Estimated by a model fitted to DFT

Crystal	Space group	Case	Method	Result
zinc-blende gallium monoarsenide	#216	Fe_i–O_i complex	ML-estimated HSE06 hybrid DFT	binding energy E_b (neutral pair from neutral constituents, energy released on pairing) 0.31 eV
diamond cubic Si	Fd-3m	interstitial Co next to interstitial Cr	ML-predicted HSE06 hybrid DFT	binding energy E_b (neutral pair from neutral constituents, energy released on pairing) 0.58 eV
hafnium zirconate	#7	Ag_Hf–Ga_Zr complex, atomically ordered alloy	ML-HSE06 hybrid DFT	binding energy E_b (neutral pair from neutral constituents, energy released on pairing) 0.92 eV
monoclinic hafnium(IV) oxide	-	B_Hf–Ba_Hf complex	ML-estimated HSE06 hybrid DFT	binding energy E_b (neutral pair from neutral constituents, energy released on pairing) 2.32 eV
bixbyite In2O3	Ia-3	Ca on In's site next to Ca on In's site	estimated HSE06 hybrid DFT	binding energy E_b (Ca_In⁰ + Ca_In⁺ ⇌ (Ca_In-Ca_In)⁺, energy released on pairing) 1.19 eV
α-quartz silicon(IV) oxide	#154	V_O–Li_i complex	estimated HSE06 hybrid DFT	binding energy E_b (Fermi energy at the valence band edge, energy released on pairing) -1.63 eV
cubic BAs	F-43m	Be on B's site next to interstitial Cr	ML-estimated HSE06 hybrid DFT	binding energy E_b (Be_B⁻ + Cr_i⁺ ⇌ (Be_B-Cr_i)⁰, energy released on pairing) 0.83 eV
diamond-cubic germanium	#227	Ca_Ge–H_i complex	ML-estimated HSE06 hybrid DFT	binding energy E_b (Ca_Ge²⁻ + H_i⁺ ⇌ (Ca_Ge-H_i)⁻, energy released on pairing) 1.23 eV
theta-Al2O3	C2/m	C on O's site next to interstitial Fe	ML-estimated HSE06 hybrid DFT	binding energy E_b (C_O⁺ + Fe_i⁺ ⇌ (C_O-Fe_i)²⁺, energy released on pairing) 1.62 eV
monoclinic gallium sesquioxide	-	complex of tantalum at the gallium position and a vanadium interstitial defect	surrogate HSE06 hybrid DFT	binding energy E_b (Fermi energy at mid-gap, energy released on pairing) -1.34 eV
wurtzite aluminium nitride	-	Ga_Al–P_Al complex	ML-predicted HSE06 hybrid DFT	binding energy E_b (Ga_Al⁰ + P_Al⁰ ⇌ (Ga_Al-P_Al)⁰, energy released on pairing) 0.12 eV
monoclinic zirconium(IV) oxide	#14	As_Zr–Si_Zr complex	estimated HSE06 hybrid DFT	binding energy E_b (Fermi energy at the conduction band edge, energy released on pairing) -0.15 eV
4H-carborundum	-	As_Si–Ba_C complex	estimated HSE06 hybrid DFT	binding energy E_b (neutral pair from neutral constituents, energy released on pairing) 2.62 eV
periclase (magnesium monoxide)	-	Ba_Mg–C_O complex	ML-estimated HSE06 hybrid DFT	binding energy E_b (neutral pair from neutral constituents, energy released on pairing) 0.77 eV
zinc-blende GaSb	F-43m	Mg on Ga's site next to interstitial Cr	surrogate HSE06 hybrid DFT	binding energy E_b (Mg_Ga⁻ + Cr_i⁺ ⇌ (Mg_Ga-Cr_i)⁰, energy released on pairing) 0.45 eV
rutile tin(IV) oxide	#136	In_Sn–Si_Sn complex	estimated HSE06 hybrid DFT	binding energy E_b (In_Sn⁰ + Si_Sn⁺ ⇌ (In_Sn-Si_Sn)⁺, energy released on pairing) 0.64 eV